Values estimated by a neural network for real and hypothetical materials (not first-principles results)

Crystal  Symmetry  System  Theory  Result
Sn2Mn3Li9As7  P-6  (21-31) surface  ML-BEEF-vdW, on RPBE's structures  energy of adsorption Ead of hydrogen at the BEEF-vdW level -0.06 eV
Cr2Mn3Ge3O12(100) surface  #230  -  ML-RPBE  RPBE adsorption energy of O 0.76 eV
Mg2SrP2(0001) surface  #164  -  an ML model of the study of adsorption in HSE06 (starting from r2SCAN's structures)  HSE06 ΔE_ads(O) 1.03 eV
FeRh2Ge(110) surface  #225  -  an ML model of the study of adsorption in HSE06+D4 (starting from r2SCAN's structures)  HSE06-D4 adsorption energy of NH3 -0.98 eV
Zr4Ga5Si2Pt2(211) surface  #123  -  ML-r2SCAN  CH3 adsorption energy (r2SCAN) 0.07 eV
Ta19ScHf3C22(01-11) surface  #147  -  ML-RPBE  RPBE adsorption energy of N -0.32 eV
AuCo2Y3(112) surface  #123  -  ML-RPBE  RPBE adsorption energy of OH -1.89 eV
SnGe2Si3(10-13) surface  #164  -  ML-RPBE  RPBE adsorption energy of H -0.44 eV
Ni4ZrSi(100) surface  #216  -  an ML model of the study of adsorption in HSE06 (starting from r2SCAN's structures)  ΔE_ads(NH3) at the HSE06 level -1.22 eV
V3Te4  P63/m  (10-10) surface  ML-RPBE  RPBE adsorption energy of H -0.63 eV
FeAg2S3(010) surface  #9  -  ML-r2SCAN  OH adsorption energy (r2SCAN) 0.58 eV
AlSc3C(210) surface  #225  -  ML-RPBE  RPBE adsorption energy of H -0.98 eV
Nb2MgLi2BaO8(11-21) surface  #143  -  an ML model of the study of adsorption in HSE06+D4 (starting from r2SCAN's structures)  H* adsorption energy ΔE_ads (hybrid DFT, HSE06+D4) 0.72 eV
Nb6O13(11-2) surface  #12  -  ML-RPBE  RPBE adsorption energy of CO -0.92 eV
Ta3Zn4Si2Ir3Pt6(11-20) surface  #156  -  ML-r2SCAN  OH adsorption energy (r2SCAN) -1.60 eV
NiFe2B2(101) surface  #129  -  an ML model of the study of adsorption in HSE06 (starting from r2SCAN's structures)  HSE06 ΔE_ads(O) -0.62 eV
NpYb2O6(210) surface  #136  -  ML-RPBE  RPBE adsorption energy of H -1.10 eV
TbFeGe  Pnma  (101) surface  ML-RPBE  RPBE adsorption energy of H -0.88 eV
Al2InCo  P63/mmc  (10-10) surface  ML-RPBE  RPBE adsorption energy of HCOO -1.82 eV
Y2Zr2N3  Cm  (40-1) surface  an ML model of the study of adsorption in HSE06 (starting from r2SCAN's structures)  HSE06 ΔE_ads(H) -1.20 eV
Mn2P(11-20) surface  #189  -  an ML model of the study of adsorption in HSE06 (starting from r2SCAN's structures)  HSE06 ΔE_ads(C) 2.18 eV
Co2ScGe2(001) surface  #139  -  ML-r2SCAN  H adsorption energy (r2SCAN) -0.07 eV
Pd3Bi2S2  I213  (100) surface  ML-RPBE  RPBE adsorption energy of CH3 1.07 eV
ZrTlF7(100) surface  #14  -  ML-r2SCAN  CO adsorption energy (r2SCAN) -0.50 eV
AlGa4Zn3Ca2(113) surface  #115  -  ML-RPBE  RPBE adsorption energy of OH -1.08 eV
In2PtSrSi(113) surface  #64  -  ML-RPBE  RPBE adsorption energy of H -0.22 eV
TaBiO4(100) surface  #109  -  ML-RPBE  RPBE adsorption energy of H 0.25 eV
Np2RhKS4(011) surface  #63  -  an ML model of the study of adsorption in HSE06+D4 (starting from r2SCAN's structures)  H* adsorption energy ΔE_ads (hybrid DFT, HSE06+D4) -0.44 eV
PdNiHf(010) surface  #38  -  ML-r2SCAN  OOH adsorption energy (r2SCAN) 1.75 eV
Co2GaMg3B2(10-12) surface  #194  -  an ML model of the study of adsorption in HSE06 (starting from r2SCAN's structures)  ΔE_ads(CO) at the HSE06 level -1.96 eV
PtSb3(100) surface  #204  -  an ML model of the study of adsorption in HSE06 (starting from r2SCAN's structures)  HSE06 ΔE_ads(H) -0.17 eV
Pd4Ge(121) surface  #87  -  an ML model of the study of adsorption in HSE06 (starting from r2SCAN's structures)  ΔE_ads(HCOO) at the HSE06 level -0.84 eV